A fitted model's guesses for possibly hypothetical materials (not calculations)

[an ML model of a dielectric-dependent hybrid + SOC] SrGe0.75Zr0.25O3–PbTiO3 heterointerface on BaTiO3(001) (remark: this method failed a lab check): valence band step from the second layer to the first layer = -1.14 eV
[an ML model of a dielectric-dependent hybrid + SOC] β-Ga2O3–β-Al0.25In0.5Ga1.25O3 heterointerface on β-Ga2O3(−201) (remark: this method failed a lab check): valence band step from the second layer to the first layer = -0.38 eV
[an ML model of a dielectric-dependent hybrid + SOC] β-Al0.5In0.5GaO3/β-Al0.75Ga1.25O3 on β-Ga2O3(−201) (remark: this method failed a lab check): valence band step from the second layer to the first layer = 0.51 eV
[an ML model of a dielectric-dependent hybrid + SOC] β-ScGaO3–β-In0.25Al0.75GaO3 heterointerface on β-Ga2O3(001) (remark: this method failed a lab check): valence band step from the second layer to the first layer = 0.05 eV
[an ML model of a dielectric-dependent hybrid + SOC] CaZr0.75Ti0.25O3/SrHfO3 on Ca0.5Pb0.5Zr0.5Hf0.5O3(001) (remark: this method failed a lab check): valence band step from the second layer to the first layer = 0.27 eV
[an ML model of a dielectric-dependent hybrid + SOC] β-Ga0.5Al1.5O3–β-In0.25Al0.75GaO3 heterointerface on β-Al0.25In0.25Ga1.5O3(010) (remark: this method failed a lab check): valence band step from the second layer to the first layer = -0.14 eV
[an ML model of a dielectric-dependent hybrid + SOC] PbTi0.75Sn0.25O3–LaLu0.5Al0.5O3 heterointerface on Ca0.5Pb0.5SnO3(001) (remark: this method failed a lab check): valence band step from the second layer to the first layer = 0.72 eV
[an ML model of a dielectric-dependent hybrid + SOC] β-In0.5Al0.5GaO3–β-Al2O3 heterointerface on β-Ga2O3(−201) (remark: this method failed a lab check): valence band step from the second layer to the first layer = 0.83 eV
[an ML model of a dielectric-dependent hybrid + SOC] BaTi0.25Zr0.75O3–BaGe0.5Zr0.5O3 heterointerface on KTaO3(001) (remark: this method failed a lab check): valence band step from the second layer to the first layer = 0.00 eV
[an ML model of a dielectric-dependent hybrid + SOC] CaSnO3–NaSbO3 heterointerface on SrZrO3(001) (remark: this method failed a lab check): valence band step from the second layer to the first layer = -0.24 eV
[an ML model of a dielectric-dependent hybrid + SOC] β-In0.5Al1.5O3–β-Al0.25In0.5Ga1.25O3 heterointerface on β-Al0.25In0.25Ga1.5O3(010) (remark: this method failed a lab check): valence band step from the second layer to the first layer = -0.36 eV
[an ML model of a dielectric-dependent hybrid + SOC] LaScO3–SrTi0.5Sn0.5O3 heterointerface on YAl0.5Lu0.5O3(001) (remark: this method failed a lab check): valence band step from the second layer to the first layer = 0.45 eV
[an ML model of a dielectric-dependent hybrid + SOC] β-Ga2O3–β-Ga0.75Al1.25O3 heterointerface on β-Al0.25In0.25Ga1.5O3(010) (remark: this method failed a lab check): valence band step from the second layer to the first layer = 0.08 eV
[an ML model of a dielectric-dependent hybrid + SOC] β-Al0.5Ga1.5O3/β-Al0.75In0.25GaO3 on β-AlIn0.5Ga0.5O3(−201) (remark: this method failed a lab check): valence band step from the second layer to the first layer = -0.01 eV
[an ML model of a dielectric-dependent hybrid + SOC] NaSbO3/PbHf0.25Ti0.75O3 on SrTiO3(001) (remark: this method failed a lab check): valence band step from the second layer to the first layer = -1.92 eV
[an ML model of a dielectric-dependent hybrid + SOC] PbGeO3/BiAlO3 on BiAlO3(001) (remark: this method failed a lab check): valence band step from the second layer to the first layer = 0.07 eV